Surrogate-model predictions for real and hypothetical materials

ML-r²SCAN+rVV10 predicts that amorphous Ta40La34Hf26 oxide (remark: a learned potential made the glass) has a Young's modulus of 98 GPa.
ML-r²SCAN predicts that the (11-20) face of trigonal Ba3Ge2H12Ru2Pt3 (P3m1) (from the bulk band edges) has an ionization energy of 4.12 eV.
ML-r²SCAN predicts that orthorhombic Ba2InSi (Amm2) has a shear modulus of 18.0 GPa.
ML-r²SCAN predicts that the (2 1 1) face of CsCl-type FeAl has a surface energy of 1.94 J/m2.
ML-r²SCAN+rVV10 gives BaGd2Te4 (Pnma) (at 300 K) an isotopically pure lattice thermal conductivity of 1.52 W/(m K).
ML-GW (G0W0 from r²SCAN) predicts that tetragonal Gd3NiBiO7F2 (P41212) has a predicted band gap of 2.26 eV.
ML-r²SCAN+rVV10 with HSE06 band edges gives Fm-3m MnS(100) on R-3m GaGeTe(0001) a valence offset (film less substrate) of -0.43 eV.
ML-r²SCAN predicts that tetragonal Zr4MnFe4Ni (P4/m) has a plasma frequency of 2.68 eV.
ML-r²SCAN0 predicts that orthorhombic K3Zn2F7 (Cmcm) has a static dielectric constant of 7.5.
ML-r²SCAN+U predicts that monoclinic DyAlO3 (P21/m) has a mean electron effective mass of 0.48 m_e.
ML-r²SCAN, quasi-harmonic to first order predicts that trigonal MgSi9C9 (P3m1) has a mean linear thermal expansion at 300 K by r2SCAN of 3.0 10⁻⁶/K.
ML-r²SCAN+rVV10 predicts that a-Si33C49H18 (at.%, 2.034 g/cc) (remark: a learned potential made the glass) has a Young's modulus of 144 GPa.
ML-r²SCAN with HSE06 band edges predicts that Y5Si3 on diamond(001) (remark: this method failed a lab check) has an electron barrier of 4.24 eV.
ML-r²SCAN gives tetragonal NdCuSb2 (P4/nmm) a shear modulus of 33.0 GPa.
ML-r²SCAN+rVV10 gives monoclinic EuNi6Te4S4 (C2/m) a mean linear thermal expansion at 300 K of 12.3 ppm/K.
ML-HSE06 predicts that triclinic C11H11IN4O (P-1) has a predicted band gap of 3.48 eV.
ML-r²SCAN+rVV10 gives cubic K2TeBr6 (Fm-3m) a hole mass of 1.40 m_e.
ML-r²SCAN gives the (0 1 0) face of orthorhombic La2ZnScS5 (Cmc21) a work function of 3.81 eV.
ML-r²SCAN gives the CrB/SiGe(001) contact an interface energy of 1.90 J/m².
ML-r²SCAN+rVV10 with HSE06 band edges predicts that Im-3 CoSb3(110) on P2/c ScTaO4(010) has a valence offset (film less substrate) of 4.05 eV.
ML-r²SCAN+rVV10 predicts that AgMg(110)/MoSi-terminated Mo5Si3(110) (remark: this method failed a lab check) has a work of separation of 2.59 J/m².
ML-r²SCAN gives the (11-22) surface of Ti5P3 (P63/mcm) a surface energy of 1.67 J/m2.
ML-r²SCAN predicts that the (10-10) face of hexagonal NaVO3NH3 (P63) has a surface energy of 0.45 J/m2.
ML-r²SCAN+rVV10 predicts that trigonal Ba3Br4F2 (P-3m1) has a hole mass of 2.58 m_e.